Mo$_3$MnGa$_2$C$_2$(001) surface (space group #65)
functional: ML-r2SCAN
work function: 4.26 eV

Fe$_5$B$_2$(11$\bar{3}$) surface (space group #15)
functional: ML-r2SCAN+rVV10
work function: 4.53 eV

Tb$_3$Zn$_2$Ca(210) surface (space group #31)
functional: ML-r2SCAN+rVV10
work function: 3.25 eV

Y$_2$GeP(010) surface (space group #63)
functional: ML-r2SCAN
work function: 3.68 eV

Lu$_3$Te(010) surface (space group #63)
functional: ML-r2SCAN+rVV10
work function: 3.67 eV

UIrGa (space group P-62m), (30-32) surface
functional: ML-r2SCAN
work function: 3.50 eV

Y$_5$Rh$_3$(110) surface (space group #130)
functional: ML-r2SCAN
work function: 3.09 eV

Zr3Pd2Zn (space group P4mm), (110) surface
functional: ML-r2SCAN
work function: 3.95 eV

Ca$_3$CuGe$_3$(010) surface (space group #12)
functional: ML-r2SCAN
work function: 3.53 eV

LuIr$_2$Pt(311) surface (space group #123)
functional: ML-PBEsol
work function: 4.31 eV

Ca$_5$Sc$_3$Al$_6$(101) surface (space group #107)
functional: ML-r2SCAN
work function: 3.07 eV

Sr3Cu2Sn7 (space group Cmmm), (110) surface
functional: ML-r2SCAN
work function: 3.55 eV

Na4PbCl3 (space group P63/mmc), (0001) surface
functional: ML-r2SCAN+rVV10
work function: 3.07 eV

CrCu$_4$P$_3$(102) surface (space group #129)
functional: ML-r2SCAN
work function: 4.81 eV

Co$_{12}$Ni$_3$AsPt$_3$Pb$_2$(010) surface (space group #36)
functional: ML-r2SCAN
work function: 4.16 eV

Sc$_3$TlB$_5$(0001) surface (space group #164)
functional: ML-r2SCAN
work function: 4.37 eV

Ga$_4$PbBi$_3$(100) surface (space group #140)
functional: ML-r2SCAN+rVV10
work function: 4.18 eV

Sr$_8$Mg(411) surface (space group #139)
functional: ML-r2SCAN+rVV10
work function: 2.71 eV

DyAs(100) surface (space group #225)
functional: ML-r2SCAN
work function: 4.06 eV

FeAl (space group P4/mmm), (102) surface
functional: ML-r2SCAN
work function: 4.45 eV

Ca$_5$Ge$_3$C(0001) surface (space group #193)
functional: ML-r2SCAN
work function: 2.46 eV

HoRuSi$_2$(112) surface (space group #63)
functional: ML-r2SCAN
work function: 4.20 eV

CaLa6Y5 (space group C2/m), (100) surface
functional: ML-r2SCAN
work function: 2.85 eV

RhGa(100) surface (space group #198)
functional: ML-r2SCAN
work function: 4.56 eV

Ta$_4$Co$_2$In$_3$Ga$_2$(001) surface (space group #10)
functional: ML-r2SCAN
work function: 4.24 eV

SnTiPd$_2$(331) surface (space group #225)
functional: ML-r2SCAN
work function: 4.51 eV

Li2Cu (space group P6/mmm), (0001) surface
functional: ML-r2SCAN
work function: 2.78 eV

Tb$_2$Al$_2$Hg(001) surface (space group #15)
functional: ML-PBEsol
work function: 3.62 eV

Zr$_4$Fe$_7$Si(111) surface (space group #58)
functional: ML-r2SCAN
work function: 3.61 eV

LaCoPdGe2 (space group I-4m2), (001) surface
functional: ML-r2SCAN
work function: 2.20 eV

CrRuB$_4$(001) surface (space group #51)
functional: ML-r2SCAN
work function: 4.46 eV

LaMg4Ag2 (space group P42/mnm), (101) surface
functional: ML-r2SCAN
work function: 3.37 eV